Surrogate-model predictions

With surrogate r2SCAN+rVV10, we obtain for P42/mnm CrO2(101) on P-1 HfZrO4(101) [baddeleyite (-101)] (remark: this method failed a lab check: work of separation) a separation work of 1.9 J/m².
With surrogate r2SCAN+rVV10, we obtain for Pnma Cr3C2(001) on Pm-3m YMg(110) a separation work of 3.36 J/m².
Calculations on a film of LaSF(001) on cubic C(111) with surrogate r2SCAN+rVV10 yield a separation work of 1.89 J/m².
With surrogate r2SCAN+rVV10, we obtain for a film of Pd4Se(100) on BaZnO2(0001) (remark: this method failed a lab check: work of separation) a separation work of 1.41 J/m².
Calculations on a film of Pd4S(100) on MgTiO3(01-12) with surrogate r2SCAN+rVV10 (remark: this method failed a lab check: work of separation) yield a separation work of 1.49 J/m².
Calculations on a film of TiW(110) [bcc (110)] on RbCl(100) with surrogate r2SCAN+rVV10 (remark: this method failed a lab check: work of separation) yield a separation work of 0.41 J/m².
With surrogate r2SCAN+rVV10, we obtain for a film of Mo5Ge3(100) on Cu(100) a separation work of 2.62 J/m².
With surrogate r2SCAN+rVV10, we obtain for a film of CaCrO4(100) on Cs2TeCl6(111) a separation work of 0.37 J/m².
With surrogate r2SCAN+rVV10, we obtain for the Sr-terminated SrSnO3(010)/Pb(001) interface (remark: this method failed a lab check: a work of adhesion's change between two substrates) an ideal work of separation (W_sep) of 0.48 J/m².
With surrogate r2SCAN+rVV10, we obtain for I4/mmm La2BiO2(103) on Pnnm RuSb2(010) (remark: this method failed a lab check: work of separation) a separation work of 0.8 J/m².
Calculations on a film of TaAs(001) on NiGe(001) with surrogate r2SCAN+rVV10 yield a separation work of 3.04 J/m².
With surrogate r2SCAN+rVV10, we obtain for a film of V2O5(001) on CaPtO3(010) a separation work of 1.84 J/m².
With surrogate r2SCAN+rVV10, we obtain for a film of FeNi3(111) on Hf2S(10-10) a separation work of 3.16 J/m².
Calculations on a film of CsF(100) on PdP2O6(010) with surrogate r2SCAN+rVV10 yield a separation work of 0.36 J/m².
With surrogate r2SCAN+rVV10, we obtain for Cmcm ScGe(001) on P63/mmc ZrNi3(10-11) a separation work of 3.57 J/m².
Calculations on a film of PtSb(10-10) on TiAlN2(001) [rock salt (100)] with surrogate r2SCAN+rVV10 yield a separation work of 1.34 J/m².
Calculations on a film of W2C(101) on Ir(110) with surrogate r2SCAN+rVV10 yield a separation work of 5.79 J/m².
Calculations on a film of TaGe2(10-11) on AlGaN2(100) [wurtzite (11-20)] with surrogate r2SCAN+rVV10 (remark: this method failed a lab check: work of separation) yield a separation work of 2.22 J/m².
Calculations on a film of Ta2B(101) on CuAl2(101) with surrogate r2SCAN+rVV10 yield a separation work of 4.66 J/m².
Calculations on a film of SrNiF6(11-20) on SrCuAs(10-12) with surrogate r2SCAN+rVV10 yield a separation work of 2.75 J/m².
Calculations on a film of Nb4O5(100) on Ti2Se(100) with surrogate r2SCAN+rVV10 yield a separation work of 3.95 J/m².
With surrogate r2SCAN+rVV10, we obtain for a film of WSi2(001) on NiB(111) a separation work of 2.9 J/m².
With surrogate r2SCAN+rVV10, we obtain for P63/m Ti3Se4(10-10) on P-4m2 CdZnTe2(112) [zincblende (110)] (remark: this method failed a lab check: work of separation) a separation work of 0.69 J/m².
Calculations on P21/m Ir4Si5(001) on Pm-3m TmMg(100) with surrogate r2SCAN+rVV10 yield a separation work of 3.79 J/m².